# Estimates from a network trained on simulations for materials that may not exist

We ran ML-r2SCAN meta-GGA on O-terminated diamond(110) covered by Ta2Si and found that its interface energy per unit area is -2.09 J/m^2.
When BeTe(001) covered by NiBi2 is calculated with ML-r2SCAN meta-GGA, the interface energy per unit area is 0.47 J/m^2.
We ran ML-r2SCAN meta-GGA on CdSe(10-10) covered by Zr3Cu4Si2 and found that its interface energy per unit area is -0.05 J/m^2.
When AlGaSb2(001) covered by Ru2Si is calculated with ML-r2SCAN meta-GGA, the interface energy per unit area is 0.83 J/m^2.
We ran ML-r2SCAN meta-GGA on PdSn on Ga2AsSb(110) and found that its interface energy per unit area is 0.60 J/m^2.
We ran ML-r2SCAN meta-GGA on ZnSe(110) covered by Hf2Ni and found that its interface energy per unit area is 0.05 J/m^2.
We ran ML-r2SCAN meta-GGA on GaSb(001) covered by NbRh and found that its interface energy per unit area is 0.47 J/m^2.
When AlSb(110) covered by Ho is calculated with ML-r2SCAN meta-GGA, the interface energy per unit area is -1.69 J/m^2.